Rough figures, taken from calculations and perturbed at random.

Evaluating the segregation energy E_seg from the bulk for a-Ti0.33(Si,Ge)0.67/Si0.5Ge0.5 interface model 4 with S_Ge in plane 4 (site 3, first shell of 1 Ge and 3 Si) with approximate r2SCAN (Ansatz, on VASP's structure) gives about -0.38 eV.
For silicon contacted by amorphous Co0.50Si0.50 (sample 2) with Ga in place of Si at site 2 of plane 4 (4 neighboring Si atoms), the segregation energy E_seg from the bulk at the approximate HSE06 + SOC level of theory is about -0.39 eV.
Approximate r2SCAN (VASP, relaxed, k points: 4) predicts the segregation energy E_seg from the bulk for Si-site Ga at the junction of amorphous Ti0.62(Si,Ge)0.38 with Si0.5Ge0.5 (sample no. 3, layer 2, site no. 1, local environment: 1 Ge, 3 Si) to be about -0.46 eV.
As for the Ga impurity with 2 germanium and 2 silicon neighbors in a cavity of the amorphous Ti0.50(Si,Ge)0.50 overlayer contacting the Si0.5Ge0.5 substrate (site 3 of sample 11), the segregation energy E_seg from the bulk with approximate r2SCAN (VASP, relaxed) comes out at about 0.03 eV.
In approximate r2SCAN (Ansatz, on VASP's structure), the segregation energy E_seg from the bulk associated with silicon contacted by amorphous Ti0.50Si0.50 (sample 10) with B in place of Si at site 2 of plane 5 (4 neighboring Si atoms) is -0.2 eV.
Method: approximate r2SCAN (Ansatz, unrelaxed); property: segregation energy E_seg from the bulk; structure: a-Ti0.50(Si,Ge)0.50/Si0.5Ge0.5 interface model 2 with B_Ge in plane 4 (site 3, first shell of 1 Ge and 3 Si); value: about -0.54 eV.
System: P in a void of the film (site 3, with 1 Ti and 4 Si as neighbours) at a contact of amorphous Ti0.50Si0.50 on Si, sample 6; functional: approximate r2SCAN (VASP, unrelaxed, k points: 4); segregation energy E_seg from the bulk: about 1.92 eV.
Note that the approximate r2SCAN (VASP, relaxed) segregation energy E_seg from the bulk for B for Si in plane 5 (site 1, with 4 Si as neighbours) at a contact of amorphous Ti0.50Si0.50 on Si, sample 10 is -0.40 eV.
The table lists the approximate r2SCAN (Ansatz, unrelaxed) segregation energy E_seg from the bulk for substitutional Se on Si site 4 (2 Ti and 3 Si neighbors) in the film of the amorphous Ti0.50Si0.50/Si contact (sample 18) as -1.38 eV.
The approximate HSE06 + SOC number for the segregation energy E_seg from the bulk of Si-site Sb at the junction of amorphous Ti0.33(Si,Ge)0.67 with Si0.5Ge0.5 (sample no. 4, layer 3, site no. 2, local environment: 1 Ge, 3 Si) is about -0.56 eV.
Estimated segregation energy E_seg from the bulk for germanium contacted by amorphous Ti0.50Ge0.50 (sample 1) with As in place of Ge at site 2 of plane 2 (4 neighboring Ge atoms) (approximate r2SCAN (VASP, unrelaxed, k points: 4)): about -0.6 eV.
For substitutional B on Si site 3 (4 Ti and 2 Si neighbors) in layer 1 of the a-Ti0.50(Si,Ge)0.50/Si0.5Ge0.5 interface (sample 6), the approximate r2SCAN (VASP, relaxed) segregation energy E_seg from the bulk is about 0.2 eV.
The approximate r2SCAN (VASP, relaxed) functional places the segregation energy E_seg from the bulk for S for Ge in the film (site 7, with 4 Ti and 1 Ge as neighbours) at a contact of amorphous Ti0.50Ge0.50 on Ge, sample 2 at -3.40 eV.
The segregation energy E_seg from the bulk for Si0.5Ge0.5 contacted by amorphous Ti0.50(Si,Ge)0.50 with indium substituted for germanium at site 17 of the film (adjacent to 5 Ti, 1 Ge and 3 Si, wide sample 3), according to approximate HSE06 (VASP, unrelaxed), is 0.02 eV.
Approximate r2SCAN (VASP, relaxed) | Al for Si in plane 2 (site 1, with 4 Si as neighbours) at a contact of amorphous Mo0.33Si0.67 on Si, sample 1 | segregation energy E_seg from the bulk | -0.9 eV
Approximate r2SCAN (VASP, relaxed) puts the segregation energy E_seg from the bulk for the phosphorus dopant occupying germanium site 6, surrounded by 7 Ti, 1 Ge and 1 Si, in the film of an a-Ti0.50(Si,Ge)0.50-on-Si0.5Ge0.5 contact (sample 4) at about -1.38 eV.
Applied to substitutional P on Si site 7 (7 Ti and 2 Si neighbors) in the film of the amorphous Ti0.50Si0.50/Si contact (sample 17), approximate HSE06 + SOC gives the segregation energy E_seg from the bulk as -0.82 eV.
